Rough figures, taken from calculations and perturbed at random.

Q: What is the approximate r2SCAN+rVV10 with HSE06 band edges conduction band discontinuity ΔEc (positive if higher in the top layer) for the antimonene/TeO2 vdW heterojunction? A: about -0.98 eV.
In approximate r2SCAN+rVV10 with HSE06 band edges, the conduction band discontinuity ΔEc (positive if higher in the top layer) associated with Sb2Te2Se on HfS2 is 0.39 eV.
Approximate r2SCAN+rVV10 with HSE06 band edges puts the conduction band discontinuity ΔEc (positive if higher in the top layer) for the WSSe/MoSe2 vdW heterojunction at about 0.49 eV.
At the approximate r2SCAN+rVV10 with HSE06 band edges level, the conduction band discontinuity ΔEc (positive if higher in the top layer) for Mo0.5W0.5Se2 on MoSSe is 0.4 eV.
